Estimated by a model fitted to DFT

- B35 CoSn(10-10) on top of trigonal Sb2Te(0001): ML-predicted r2SCAN+rVV10 work of separation 1.2 J/m²
- rhombohedral Sr2NI(0001) on top of trigonal MgI2(0001): ML-predicted r2SCAN+rVV10 work of separation 0.2 J/m²
- tetragonal Hf2Si(101) on top of trigonal Ta2C(10-10): ML-predicted r2SCAN+rVV10 work of separation 4.8 J/m²
- rhombohedral La2GeI2(0001) on top of tetragonal Cu2S(102): ML-predicted r2SCAN+rVV10 work of separation 0.3 J/m²
- cubic ScSb(100) on top of hexagonal ScB2(11-20): ML-predicted r2SCAN+rVV10 work of separation 1.8 J/m²
- trigonal Ag2F(01-11) on top of orthorhombic RuSb2(010): ML-predicted r2SCAN+rVV10 (remark: this method failed a lab check: work of separation) work of separation 1.2 J/m²
- cubic HoTe(100) on top of cubic Mo3Si(100): ML-predicted r2SCAN+rVV10 work of separation 2.1 J/m²
- interface between Mo(110) and C(111) (diamond type): ML-predicted r2SCAN+rVV10 (remark: this method failed its lab check) work of separation 3 J/m²
- polar orthorhombic ZrO2(210) on top of rhombohedral MgTiO3(01-12): ML-predicted r2SCAN+rVV10 work of separation 1.9 J/m²
- MgCu2-type ZrW2(110) on top of rhombohedral perovskite LaCuO3(11-20): ML-predicted r2SCAN+rVV10 work of separation 6 J/m²
- P-43m Cu3NbSe4(110) on Pnma CsPbBr3(010): ML-predicted r2SCAN+rVV10 work of separation 0.6 J/m²
- cubic SrZrO3(100) on top of cubic CdS(100): ML-predicted r2SCAN+rVV10 work of separation 1.2 J/m²
- rhombohedral Ti5Al2C3(0001) on top of tetragonal Hf2Si(101): ML-predicted r2SCAN+rVV10 work of separation 3.7 J/m²
- Pm-3m NdCd(110) on R3c BiFeO3(11-20): ML-predicted r2SCAN+rVV10 (remark: this method failed a lab check: work of separation) work of separation 3.5 J/m²
- monoclinic ZrS3(001) on top of InSe(0001) [P63/mmc]: ML-predicted r2SCAN+rVV10 work of separation 0.3 J/m²
- tetragonal Nb5Ge3(110) on top of D03 LaMg3(110): ML-predicted r2SCAN+rVV10 work of separation 2.6 J/m²
- γ-Ni(111) on top of tetragonal BaTiO3(110): ML-predicted r2SCAN+rVV10 (remark: this method failed a lab check: work of separation) work of separation 1.2 J/m²
- cubic ScPt(110) on top of cubic YNiBi(110): ML-predicted r2SCAN+rVV10 (remark: this method failed a lab check: work of separation) work of separation 2.2 J/m²
- P4/mmm CoPt(101) on Pm-3m TiRu(100): ML-predicted r2SCAN+rVV10 work of separation 4.9 J/m²
- F-43m BN(110) on Imma Zn2SnO4(100) [spinel (110)]: ML-predicted r2SCAN+rVV10 work of separation 1.9 J/m²
- GaSe(0001) [P63/mmc] on top of cubic TbNiSb(100): ML-predicted r2SCAN+rVV10 work of separation 0.6 J/m²
- face-centered cubic Pd(100) on top of trigonal AgScSe2(0001): ML-predicted r2SCAN+rVV10 (remark: this method failed a lab check: work of separation) work of separation 1.6 J/m²
- orthorhombic Gd3GaO6(110) on top of orthorhombic PbO(100): ML-predicted r2SCAN+rVV10 work of separation 0.5 J/m²
- rhombohedral Pt2Te3(0001) on top of α-Ti2Se(100): ML-predicted r2SCAN+rVV10 work of separation 1.6 J/m²